Surrogate-model predictions for materials that may not exist (not calculations):

| Crystal | Symmetry | System | Theory | Remark | Result |
|---|---|---|---|---|---|
| monoclinic C₁₈H₁₈OGe | P2₁ | - | ML-r2SCAN+rVV10 | - | hole effective mass along the c axis 8 mₑ |
| Mg8TeSe7 | F-43m | neutral Se vacancy, Se-rich | ML-r2SCAN meta-GGA | - | unrelaxed defect formation energy 4.8 eV |
| orthorhombic AlGaN₂(100) [wurtzite (11-20)]/orthorhombic disilicon dinitride oxide (110) heterointerface | - | - | ML-r2SCAN+rVV10 with HSE06 band edges | - | CBM of AlGaN₂ relative to Si₂N₂O -1.6 eV |
| monoclinic Y₉Ir₃La₂ | C2/c | - | ML-r2SCAN meta-GGA | - | highest plasma frequency ω_p in any direction 1.8 eV |
| triclinic C₃₀H₁₈N₆ | P-1 | - | ML-r2SCAN+rVV10 and r2SCAN | - | h⁺ polaron binding energy 57 meV |
| tetragonal Al₂Rh₂CoMnV₂ | P-4m2 | - | ML-r2SCAN meta-GGA | - | R(633 nm) 51 % |
| monoclinic RhAsSe | P2₁/c | - | ML-r2SCAN meta-GGA | - | bandgap (r2SCAN, SOC not included) 0.5 eV |
| amorphous Sn60Se28Ga12 oxide | - | - | ML-r2SCAN with HSE06's shift | a learned potential made the glass; this method failed a lab check | n at 633 nm 2.00 |
| tetragonal PtCu₅NbZr₅ | P4₂/mmc | - | ML-r2SCAN meta-GGA | - | Θ_D 302 K |
| LiTlSe2 | I-42d | Se on Tl's site, in the growth that favours it most | ML-r2SCAN+rVV10 with HSE06 band edges | further charges may be stable | formation energy (charge 0, Fermi level at VBM) 1.6 eV |
| rhombohedral MgF₂ | R-3m | - | ML-r2SCAN+rVV10 and r2SCAN | - | average ħω_LO 70 meV |
| tetragonal AgRb₂AsSe₂S₂ | I-4 | - | ML-r2SCAN+rVV10 | - | ΔE(VB1–VB2) 0.36 eV |